Machine-learning estimates, not calculations

{"formula": "Fm-3m LaMg3(100) on Cmcm TiSi2(010)", "xc": "surrogate r²SCAN+rVV10", "W_sep [J m⁻²]": 2.35}
{"formula": "Zr3Si(110)/ZrB12(100) junction", "xc": "surrogate r²SCAN+rVV10", "W_sep [J m⁻²]": 5.05}
{"formula": "IrO2(101)/Ir3Si(101) junction", "xc": "surrogate r²SCAN+rVV10", "W_sep [J m⁻²]": 3.46}
{"formula": "Pm-3m ErMg(100) on P63/mmc TiSe(10-10)", "xc": "surrogate r²SCAN+rVV10", "W_sep [J m⁻²]": 2.02}
{"formula": "Ho(10-10)/PdCu3(111) junction", "xc": "surrogate r²SCAN+rVV10", "W_sep [J m⁻²]": 3.43}
{"formula": "monoclinic MoO2(10-1)/WN(0001) junction", "xc": "surrogate r²SCAN+rVV10", "W_sep [J m⁻²]": 4.2}
{"formula": "K(100)/LaSn3(110) junction", "xc": "surrogate r²SCAN+rVV10", "W_sep [J m⁻²]": 0.88}
{"formula": "F-43m LiZnP(110) on Fm-3m PbS(100)", "xc": "surrogate r²SCAN+rVV10", "W_sep [J m⁻²]": 0.49}
{"formula": "P6/mmm LaGa2(10-12) on Fm-3m Ir(110)", "xc": "surrogate r²SCAN+rVV10", "W_sep [J m⁻²]": 4.09}
{"formula": "TaAs(103)/InNbO4(010) junction", "xc": "surrogate r²SCAN+rVV10", "remark": "this method failed a lab check: work of separation", "W_sep [J m⁻²]": 0.91}
{"formula": "CoAl(110)/V3B4(001) junction", "xc": "surrogate r²SCAN+rVV10", "W_sep [J m⁻²]": 4.3}
{"formula": "Ta(110)/ZnWO4(010) junction", "xc": "surrogate r²SCAN+rVV10", "remark": "this method failed a lab check: work of separation", "W_sep [J m⁻²]": 2.18}
{"formula": "LaRh(010)/hexagonal NbN(10-10) junction", "xc": "surrogate r²SCAN+rVV10", "W_sep [J m⁻²]": 2.53}
{"formula": "V(110) in contact with MoC(10−10)", "xc": "surrogate r²SCAN+rVV10", "remark": "this method has passed no lab check, and failed one on pairs that react", "W_sep [J m⁻²]": 6.78}
{"formula": "InNbO4(010)/TiS3(001) junction", "xc": "surrogate r²SCAN+rVV10", "W_sep [J m⁻²]": 0.36}
{"formula": "MoP(0001)/NbTe4(110) junction", "xc": "surrogate r²SCAN+rVV10", "W_sep [J m⁻²]": 2.7}
{"formula": "Sb(0001) on YSi(010) (CrB structure)", "xc": "surrogate r²SCAN+rVV10", "remark": "this method has passed no lab check, and failed one on pairs that react", "W_sep [J m⁻²]": 1.21}
{"formula": "Cmcm AgCuS(100) on R-3m KDyS2(0001)", "xc": "surrogate r²SCAN+rVV10", "W_sep [J m⁻²]": 0.52}
{"formula": "Sn(100) in contact with Re-terminated ReB2(0001)", "xc": "surrogate r²SCAN+rVV10", "remark": "this method has passed no lab check, and failed one on pairs that react", "W_sep [J m⁻²]": 3.11}
{"formula": "LaSb(100)/ZrTe(11-20) junction", "xc": "surrogate r²SCAN+rVV10", "W_sep [J m⁻²]": 0.98}
{"formula": "Ta2Se(001)/ZrTe2(0001) junction", "xc": "surrogate r²SCAN+rVV10", "W_sep [J m⁻²]": 0.41}
{"formula": "NaF(100)/BeSe(100) junction", "xc": "surrogate r²SCAN+rVV10", "W_sep [J m⁻²]": 0.7}
{"formula": "I4/mmm Pa(110) on Pmmn RuB2(001)", "xc": "surrogate r²SCAN+rVV10", "W_sep [J m⁻²]": 5.35}
{"formula": "Pd13Te3(100)/LaSe(100) junction", "xc": "surrogate r²SCAN+rVV10", "W_sep [J m⁻²]": 2.39}
{"formula": "Fm-3m TbAs(100) on I4/mcm Hf2Si(001)", "xc": "surrogate r²SCAN+rVV10", "W_sep [J m⁻²]": 2.64}
{"formula": "TaAs(103)/CuGaSe2(110) junction", "xc": "surrogate r²SCAN+rVV10", "remark": "this method failed a lab check: work of separation", "W_sep [J m⁻²]": 0.6}
{"formula": "ZnGa2S4(100)/MgS(100) junction", "xc": "surrogate r²SCAN+rVV10", "W_sep [J m⁻²]": 0.28}
{"formula": "TiTc(110)/Nb2B3(010) junction", "xc": "surrogate r²SCAN+rVV10", "W_sep [J m⁻²]": 4.4}
{"formula": "hexagonal YSi2(11-20)/BaCu2S2(100) junction", "xc": "surrogate r²SCAN+rVV10", "remark": "this method failed a lab check: work of separation", "W_sep [J m⁻²]": 1.88}
{"formula": "I41md NbAs(001) on Pm-3n W(100)", "xc": "surrogate r²SCAN+rVV10", "W_sep [J m⁻²]": 5.89}
{"formula": "tetragonal YSi2(101)/FeSi2(010) junction", "xc": "surrogate r²SCAN+rVV10", "remark": "this method failed a lab check: work of separation", "W_sep [J m⁻²]": 2.11}
{"formula": "Hf(0001)/La2Pd2O5(110) junction", "xc": "surrogate r²SCAN+rVV10", "remark": "this method failed a lab check: work of separation", "W_sep [J m⁻²]": 3.98}